{"compound": "amorphous Ti69Co31 oxide", "method": "ML-r²SCAN", "remark": "a learned potential made the glass", "static dielectric constant": 26.3}
{"compound": "Pt2Fe", "space_group": "Cmcm", "method": "ML-r²SCAN", "plasma frequency [eV]": 5.17}
{"compound": "BeCd3S4", "space_group": "P-43m", "system": "Nd replacing Cd (NdCd), at the allowed chemical potentials that minimize its formation energy", "method": "ML-r2SCAN with HSE06 band edges", "remark": "further charges may be stable", "formation energy with Fermi level in mid gap [eV]": 0.74}
{"compound": "HfCoSe3", "space_group": "Pnma", "system": "neutral missing Co atom (VCo), Co-rich conditions", "method": "ML-r²SCAN", "formation energy [eV]": 0.88}
{"compound": "lithium hexafluoromanganate(IV)", "space_group": "Pmc2_1", "method": "ML-HSE", "predicted band gap [eV]": 4.81}
{"compound": "interface of Cd0.4375Mg0.5625S0.4375Te0.5625 with Cd0.6875Mg0.3125Se0.125Te0.875, coherently strained to (110)-oriented Zn0.4375Cd0.5625Te", "method": "ML-HSE06+SOC", "remark": "this method failed a lab check", "hole barrier from the first layer into the second [eV]": -0.39}
{"compound": "CdSr2GeO2Te2", "space_group": "P-1", "method": "ML-r2SCAN+rVV10", "formation energy [eV/atom]": -1.78}
{"compound": "rhombohedral perovskite-type LaAlO3(10−14)–Os(0001) interface", "method": "ML-r2SCAN+rVV10 with HSE06 band edges", "electron barrier [eV]": 1.89}
{"compound": "Pu3PaK4S8", "space_group": "R-3m", "method": "ML-r2SCAN+rVV10", "bulk modulus [GPa]": 46.5}
{"compound": "interface of In0.125Al0.25Ga0.625P with GaP0.1875As0.8125, coherently strained to (001)-oriented GaAs", "method": "ML-HSE06+SOC", "remark": "this method failed a lab check", "electron barrier from the first layer into the second [eV]": 0.03}
{"compound": "interface of InP with In0.4375Ga0.5625As0.875P0.125, coherently strained to (001)-oriented InP", "method": "ML-HSE06+SOC", "remark": "this method failed a lab check", "electron barrier from the first layer into the second [eV]": -0.24}
{"compound": "ZrSrTeO6", "space_group": "P-31c", "system": "temperature: 300 K", "method": "ML-r²SCAN", "isotopically pure lattice thermal conductivity [W/(m K)]": 5.0}
{"compound": "GaAs/In0.8125Al0.1875As0.25P0.75 on GaAs(001)", "method": "ML-HSE06+SOC", "remark": "this method failed a lab check", "hole barrier from the first layer into the second [eV]": 0.26}
{"compound": "Rb2Gd2TePd2O9", "space_group": "P2_1", "method": "ML-r²SCAN", "electron effective mass [m_e]": 3.9}
{"compound": "NaRh3O6", "space_group": "C2/m", "method": "ML-r²SCAN", "bulk modulus [GPa]": 69}
{"compound": "HfAl2CaO6", "space_group": "P4/mmm", "system": "temperature: 300 K", "method": "ML-r²SCAN", "isotopically pure lattice thermal conductivity [W/(m K)]": 8.4}
{"compound": "HfKCsO3", "space_group": "Cmcm", "system": "missing O atom (VO)", "method": "ML-DD-RSH-CAM", "remark": "further charges may be stable", "transition level above valence band (+1/0) [eV]": 5.15}
{"compound": "(010)-oriented RuPSe surface", "space_group": "P2_1/c", "system": "from the bulk band edges", "method": "ML-HSE", "ionization potential [eV]": 5.49}
{"compound": "Ba4SrGe2Pd12Pt", "space_group": "C2/m", "method": "ML-r²SCAN", "formation energy [eV/atom]": -0.62}
{"compound": "(010)-oriented HfPt2Sc2Te surface", "space_group": "Fmm2", "method": "ML-r²SCAN", "surface energy [J/m2]": 0.84}
{"compound": "Al3BiO6", "space_group": "Pc", "method": "ML-r²SCAN", "electronic permittivity": 4.11}
{"compound": "interface of Ga0.875Al0.125As with Ga0.6875In0.3125P, coherently strained to (001)-oriented GaAs", "method": "ML-HSE06+SOC", "remark": "this method failed a lab check", "electron barrier from the first layer into the second [eV]": 0.18}
{"compound": "spinel Cr2ZnSe4", "system": "interchange of one Cr atom and one Zn atom, charge: 0", "method": "ML-r²SCAN", "energy to exchange two nearby atoms [eV]": 1.95}
{"compound": "ordered Mg0.25Hg0.5Cd0.25Te", "space_group": "I-42m", "system": "Ge replacing Cd (GeCd)", "method": "ML-HSE", "remark": "further charges may be stable", "transition level above valence band (+1/0) [eV]": 0.68}
{"compound": "V3Mo3Fe", "space_group": "P21/m", "system": "(010) surface", "method": "ML-r²SCAN", "work function [eV]": 4.62}
{"compound": "amorphous Si39Al33B28 oxide", "method": "ML-r2SCAN with HSE06's shift", "remark": "a learned potential made the glass; this method failed a lab check", "predicted Tauc gap [eV]": 6.89}
{"compound": "interface of GaAs with In0.6875Al0.1875Ga0.125P, coherently strained to (001)-oriented InP", "method": "ML-HSE06+SOC", "remark": "this method failed a lab check", "hole barrier from the first layer into the second [eV]": 0.60}
{"compound": "amorphous 44.6Al2O3–25.9Sc2O3–21.4TiO2–8Y2O3 (mol%)", "method": "an ML model of a learned potential", "density [g/cm³]": 3.60}
{"compound": "Ti3SiO8", "space_group": "Immm", "system": "missing Ti atom (VTi)", "method": "ML-r2SCAN with HSE06 band edges", "remark": "further charges may be stable", "transition level above valence band (0/-1) [eV]": 0.99}
{"compound": "amorphous Co80Ba20", "method": "ML-r²SCAN", "remark": "a learned potential made the glass", "formation energy [eV/atom]": 0.13}
{"compound": "Ge2SiS4", "space_group": "P21/c", "system": "Cu on Si's site, in the growth that favours it most", "method": "ML-r2SCAN+rVV10 with HSE06 band edges", "remark": "further charges may be stable", "formation energy with Fermi level in mid gap [eV]": 1.00}
{"compound": "(010)-oriented Sc7ZnSi32Mo8 surface", "space_group": "Cmmm", "method": "ML-r²SCAN", "work function [eV]": 4.16}